{"compound": "a-Nb0.71Ga0.18Ti0.11O2.27", "method": "ML-r²SCAN+rVV10", "remark": "a learned potential made the glass", "elastic modulus [GPa]": 73}
{"compound": "a-Al0.85H0.15 (mass density 2.291 g cm⁻³)", "method": "ML-r²SCAN+rVV10", "remark": "a learned potential made the glass", "elastic modulus [GPa]": 99}